* BaYAgTe3 (Cmcm), K on Ba's site, in the growth that favours it most: ML-r2SCAN+rVV10 with HSE06 band edges (remark: further charges may be stable) defect formation energy with EF halfway between the VBM and CBM -0.3 eV
* NiAl(110) on Sn-ended CaSnO3(010) (orthorhombic perovskite structure): ML-r2SCAN+rVV10 (remark: this method failed a lab check) reversible work per unit area to separate the interface into two free surfaces 2.0 J/m2
* (210)-oriented BF15Fe2Ga2 surface (#76): ML-r2SCAN+U IP 9.5 eV
* (01-12)-oriented As4BaCu4Sr surface (#166): ML-r²SCAN meta-GGA (r2SCAN) adsorption energy for *H -0.2 eV
* (10-12)-oriented K5La6Sc9Se20 surface (#194): ML-r²SCAN γ_surf 0.6 J/m2
* MgCrIrS4 (Imma), (101) surface: ML-r²SCAN γ_surf 1.0 J/m2
* double-layer Pt2KTe3: ML-r2SCAN+rVV10 (remark: this method failed a lab check) energy per unit area required to separate the layers 0.43 J/m2
* Rb2TeSe (Pmmn): ML-HSE06 estimated band gap 1.7 eV
* In0.625Al0.375As0.75P0.25/In0.25Al0.125Ga0.625P grown on InP(001): ML-HSE06 with spin–orbit coupling (remark: this method failed a lab check) conduction band step from In0.625Al0.375As0.75P0.25 to In0.25Al0.125Ga0.625P 0.1 eV
* a-Si0.62Mg0.17Y0.11Al0.1OxNy (N/(N+O) = 0.75): ML-r2SCAN+rVV10 (remark: a learned potential made the glass) E_form -1.7 eV/atom
* a-SiO2/a-HfO2 interface with In–Nd oxide interlayer (cation ratio 50:50): ML-r²SCAN (remark: a learned potential made the glass; this method failed a lab check; the HfO2 is largely crystalline) threshold voltage shift ΔVth -0.38 V
* a-Ti0.83Ta0.17O2.085: ML-r2SCAN+rVV10 (remark: a learned potential made the glass) E_form -3.2 eV/atom
* GeSb2Zn (#33): ML-r2SCAN+rVV10 estimated band gap 0.2 eV
* (111)-oriented InSbSn surface (#62): ML-r2SCAN+rVV10 E_vac − EF 4.2 eV
* a-S21Sb15Si21Te43: ML-r2SCAN+rVV10 (remark: a learned potential made the glass) Young's modulus of elasticity 16 GPa
* MoTe2(001) [P2_1/m]/ZnSiAs2(101) [I-42d] Schottky contact: ML-r2SCAN+rVV10 with HSE06 band edges (remark: this method failed a lab check) ΦBn 1.4 eV